Output of a DFT surrogate for materials that may not exist

| compound | space group | system | theory | remark | result |
|---|---|---|---|---|---|
| In0.1875Al0.8125N/ZnO on ZnO(10−10) | - | - | ML-HSE06+SOC | this method failed a lab check | electron barrier from the first layer into the second -0.62 eV |
| WNd2NaO6 | #14 | - | ML-r²SCAN | - | hole mass 9.9 m_e |
| VAlLa3Se7(11-20) | #173 | from the bulk band edges | ML-HSE06 | - | ionization potential 4.06 eV |
| cubic Cu(110)/hexagonal SrIn2P2(0001) stack | - | - | ML-r²SCAN+rVV10 | this method failed a lab check | work of separation 2.33 J/m² |
| LiFr2SbCl6 | #225 | - | ML-r²SCAN+rVV10 | - | mean electron mass 0.70 electron masses |
| Cu(001) coating on Zr-terminated SrZrO3(101) | - | - | ML-r²SCAN+rVV10 with HSE06 band edges | - | electron barrier 1.90 eV |
| CoCrB2(001) | #62 | - | ML-RPBE | - | adsorption energy of N by RPBE -0.77 eV |
| Ta(110) coating on BaO-terminated BaTiO3(001) | - | - | ML-r²SCAN+rVV10 with HSE06 band edges | - | electron barrier -0.15 eV |
| Ca3LaH9 | Pm-3m | - | ML-r²SCAN | - | electronic permittivity by r2SCAN 5.12 |
| Ir3Ho5 | #130 | - | ML-r²SCAN | - | resistivity at 300 K 145 μΩ cm |
| interface of LaSc0.25Al0.75O3 with Pb0.5Sr0.5TiO3 on a (001) BiScO3 substrate | - | - | an ML model of a dielectric-dependent hybrid+SOC | this method failed a lab check | electron barrier from the first layer into the second -2.38 eV |
| interface of GaSb0.1875P0.8125 with Ga0.3125Al0.6875As on a (001) GaAs substrate | - | - | ML-HSE06+SOC | this method failed a lab check | electron barrier from the first layer into the second 0.08 eV |